Machine-learning estimates, not calculations

estimated HSE06 gives the (Ga_W–Ga_W) defect complex in 2H-WSe₂ a binding energy (positive if they attract) (Ga_W(-1) + Ga_W(0) → Ga_W–Ga_W(-1)) of 0.71 eV.
ML-estimated HSE06 gives the (Cuᵢ–Si_Mo) defect complex in 2H-MoS₂ a binding energy (positive if they attract) (Si_Mo(-2) + Cu_i(+1) → Si_Mo–Cu_i(-1)) of 1.53 eV.
ML-predicted HSE06 gives the (Oᵢ–Y_Ga) defect complex in monoclinic Ga1 In1 O4 Zn1 (space group P2/m) (atomically ordered alloy) a binding energy (positive if they attract) (Y_Ga(0) + O_i(-2) → Y_Ga–O_i(-2)) of 0.74 eV.
ML-HSE06 gives the (Kᵢ–Sn_Sc) defect complex in cubic Sc₂O₃ (space group Ia3̄) a binding energy (positive if they attract) (Sn_Sc(-1) + K_i(0) → Sn_Sc–K_i(-1)) of 0.46 eV.
ML-predicted HSE06 predicts that Ga on Ge's site next to interstitial N in diamond-cubic Ge (space group Fd-3m) has a binding energy (positive if they attract) (Fermi level at the conduction band's bottom) of 0.12 eV.
ML-HSE06 predicts that the (Zr_Ge–S_O) defect complex in α-quartz GeO₂ (space group P3₁21) has a binding energy (positive if they attract) (S_O(+1) + Zr_Ge(0) → S_O–Zr_Ge(+1)) of 0.27 eV.
ML-predicted HSE06 gives the (Crᵢ–Fe_Hf) defect complex in m-HfO₂ a binding energy (positive if they attract) (between neutral defects) of 4.17 eV.
ML-estimated HSE06 predicts that In on C's site next to interstitial N in 4H-SiC (space group P63mc) has a binding energy (positive if they attract) (Fermi level at the conduction band's bottom) of -0.37 eV.
ML-estimated HSE06 predicts that Re on Al's site next to interstitial H in alpha-Al2O3 (space group R-3c) has a binding energy (positive if they attract) (Re_Al(+4) + H_i(+1) → Re_Al–H_i(+5)) of -1.71 eV.
ML-HSE06 predicts that the (Si_Ga–Hf_Ga) defect complex in zincblende GaP (space group F4̄3m) has a binding energy (positive if they attract) (Hf_Ga(+1) + Si_Ga(+1) → Hf_Ga–Si_Ga(+2)) of -0.31 eV.
ML-predicted HSE06 predicts that the (Si_Ca–K_Ca) defect complex in alpha-CaF₂ has a binding energy (positive if they attract) (between neutral defects) of 5.24 eV.
ML-predicted HSE06 gives the (Hf_La–Ag_La) defect complex in hexagonal La₂O₃ (space group P3̄m1) a binding energy (positive if they attract) (Ag_La(-1) + Hf_La(+1) → Ag_La–Hf_La(0)) of 0.46 eV.
ML-predicted HSE06 gives the (La_B–B_N) defect complex in h-BN a binding energy (positive if they attract) (B_N(+1) + La_B(+1) → B_N–La_B(+2)) of 3.27 eV.
ML-HSE06 predicts that the (Ta_Ti–C_O) defect complex in rutile TiO₂ has a binding energy (positive if they attract) (between neutral defects) of 0.8 eV.
ML-predicted HSE06 predicts that the (Yᵢ–Ag_Y) defect complex in cubic Y₂O₃ (space group Ia3̄) has a binding energy (positive if they attract) (Ag_Y(-1) + Y_i(+3) → Ag_Y–Y_i(+2)) of 1.87 eV.
estimated HSE06 gives the (Cᵢ–N_As) defect complex in zincblende GaAs a binding energy (positive if they attract) (N_As(0) + C_i(+2) → N_As–C_i(+2)) of 1.29 eV.